Machine-learning estimates, not calculations

Formula, Space group, System, Theory, Result
cuprite (Cu2O), -, complex of arsenic on the copper site and a copper interstitial, ML-estimated HSE06, binding energy for all-neutral constituents 0.99 eV
zinc-blende AlAs, -, chlorine at an arsenic site paired with a vacant aluminum site, ML-predicted HSE06, pair binding energy at total charge -1 3.14 eV
beta-Ga2O3, C2/m, "nearest-neighbor pair of an extra, interstitial Ni atom and an extra, interstitial H atom", ML-estimated HSE06, binding energy (positive if they attract) (H_i(+1) + Ni_i(+2) → H_i–Ni_i(+3)) -0.66 eV
3C-SiC, -, nearest-neighbor pair of Sn replacing a Si atom and a Pt_Si substitution, ML-predicted HSE06, "complex binding energy, Pt_Si(+2) + Sn_Si(0) → Pt_Si–Sn_Si(+2) -0.09 eV"
zinc-blende GaSb, F-43m, substitutional Ge on the Ga sublattice beside Cl on the Sb site, estimated HSE06, energy gain upon Cl_Sb(0) + Ge_Ga(+1) → Cl_Sb–Ge_Ga(+1) 0.49 eV
InGaZnO4, P2/m, "vacant O site adjacent to substitutional Ta on the Zn site, an ordered alloy", ML-estimated HSE06, binding energy evaluated at the valence band's top -1.49 eV
α-quartz SiO2, -, Ca_Si-F_i complex, ML-HSE06, binding energy (positive if they attract) (between neutral defects) 1.97 eV
HfO2, Pca21, complex of C in place of one O atom and Nb replacing a Hf atom, ML-estimated HSE06, energy released by the reaction C_O(-2) + Nb_Hf(+1) → C_O–Nb_Hf(-1) 1.65 eV
cassiterite (SnO2), -, interstitial Be directly beside one Re atom in place of a host Sn atom, ML-predicted HSE06, energy released by the reaction Re_Sn(+1) + Be_i(+2) + e⁻ → Re_Sn–Be_i(+2) -0.28 eV
"SiGe, ordered as zinc blende (the real alloy is random)", -, Li occupying one Ge site immediately neighbouring an interstitial H atom, surrogate HSE06, complex binding energy with E_F at mid-gap 1.52 eV
α-Al2O3, -, Be_Al-Mn_i complex, estimated HSE06, binding energy with pair and constituents neutral 5.49 eV
germanium, -, "extra, interstitial germanium atom beside sulfur substituting for germanium", surrogate HSE06, fixed-charge binding energy for S_Ge(0) + Ge_i(+2) → S_Ge–Ge_i(+2) 1.98 eV
diamond cubic Si, Fd-3m, Fe-on-Si substitution next to Zn on the Si sublattice, ML-predicted HSE06, association energy for Fe_Si(0) + Zn_Si(-1) → Fe_Si–Zn_Si(-1) 1.13 eV
wurtzite GaN, -, As on N's site next to interstitial C, ML-HSE06, neutral complex dissociation energy 0.3 eV
zinc-blende ZnS, -, Na_Zn-Li_i complex, ML-estimated HSE06, binding energy (positive if they attract) (Fermi level at the valence band's top) 0.68 eV
HfZrO4, Pc, "O vacancy next to an extra, interstitial F atom, an ordered alloy", surrogate HSE06, charge-conserving binding energy for v_O(0) + F_i(-1) → v_O–F_i(-1) 0.73 eV